Estimated by a model fitted to DFT

Cu2O (Pn-3m), +1 state of mobile interstitial F, cuprite; surrogate r2SCAN; migration energy 1.16 eV
β-Ga2O3, P atom occupying a Ga site paired with Si replacing a Ga atom; ML-HSE06 (remark: shallow levels aren't counted); +3/+1 ionization level above the VBM 3.35 eV
h-BN (P63/mmc), Mg on B's site next to interstitial vanadium (V, which isn't a vacancy); ML-HSE06 hybrid DFT; binding energy (positive if they attract) (Mg_B(-1) + vanadium_i(+2) → Mg_B–vanadium_i(+1)) 3.44 eV
TiO2, H on interstitial sites [-1], rutile; surrogate r2SCAN; activation energy for migration 0.87 eV
germanium, Co_i-F_i complex; ML-predicted HSE06; binding energy (positive if they attract) (Co_i(+1) + F_i(-1) → Co_i–F_i(0)) 0.52 eV
ZrO2 (P42/nmc), Fe on interstitial sites in charge state 0, tetragonal; ML-estimated r2SCAN; migration barrier 1.39 eV
4H-SiC, interstitial Ni paired with Zn substituting for Si at nearest-neighbour distance; surrogate HSE06; complex binding energy, Zn_Si(-2) + Ni_i(0) → Zn_Si–Ni_i(-2) 0.56 eV
c-Si, complex of Pd in place of one Si atom and a N_i interstitial; surrogate HSE06 (remark: shallow levels aren't counted); transition level above valence band (+1/0) 0.38 eV
theta-Al2O3 (C2/m), nearest-neighbour configuration of one Ge atom in place of a host Al atom and Ti at a site normally held by Al; ML-predicted HSE06; binding energy (positive if they attract) (Ge_Al(+1) + Ti_Al(+1) → Ge_Al–Ti_Al(+2)) -0.52 eV
zinc-blende GaAs, Nb_Ga–V_Ga complex [-2]; surrogate r2SCAN; activation energy for migration 2.03 eV
HfSiO4 (I41/amd), As in interstitial configuration with charge +1, zircon-type; ML-estimated r2SCAN; migration barrier 0.61 eV
polar orthorhombic HfO2, Sc at a Hf site beside a P_O substitution; estimated HSE06 (remark: shallow levels aren't counted); thermodynamic +6/+4 level above the valence band 1.55 eV